Ni2SnS4 (No. 65) by ML-r2SCAN (remark: without LO-TO splitting) => maximum zone-center phonon frequency (no LO-TO splitting) 345 1/cm